* hexagonal Nd3MnAlS7 in P6_3: ML-r²SCAN+rVV10 (remark: without LO-TO splitting) highest phonon wavenumber at q = 0 (without LO–TO splitting) 481 1/cm
* TiRu on AlGaAs2(001): ML-r2SCAN areal energy density of the interface 1.20 J m-2